Surrogate-model predictions

ML-estimated r2SCAN+rVV10 gives Fm-3m ThN(111) on Pbcn FeAl3Si2(100) an ideal work of separation (W_sep) of 2.8 J/m^2.